Machine-learning estimates, not calculations

With estimated r2SCAN+rVV10, we obtain for hexagonal Pt₂Ge(112̄1) deposited on hexagonal K₃P(101̄0) (remark: this method failed a lab check: work of separation) a work of separation of 1.13 J/m².
With estimated r2SCAN+rVV10, we obtain for hexagonal Tc(101̄0) deposited on tetragonal AgAlSe₂(110) (remark: this method failed a lab check: work of separation) a work of separation of 2.15 J/m².